Machine-learning estimates, not calculations

## C2/m TiO(20-1) on I-42m Cu2CdSiTe4(001)
ML-predicted r2SCAN+rVV10 results
remark: this method failed a lab check: work of separation
work of separation: 1.52 J/m^2

## Imm2 Cu2SnTe3(010) grown on Fdd2 Y3Ge5(010)
ML-predicted r2SCAN+rVV10 results
work of separation: 1.05 J/m^2